Surrogate-model predictions

{"compound": "zincite (ZnO)", "system": "carbon-zinc pair (C_O–Znᵢ)", "method": "ML-HSE06", "remark": "shallow levels aren't counted", "(+/2+) charge transition level above the VBM [eV]": 0.71}
{"compound": "h-BN", "space_group": "P6₃/mmc", "system": "zirconium-vacancy pair (Zr_B–v_N)", "method": "estimated HSE06", "remark": "shallow levels aren't counted", "(-/0) charge transition level above the VBM [eV]": 4.4}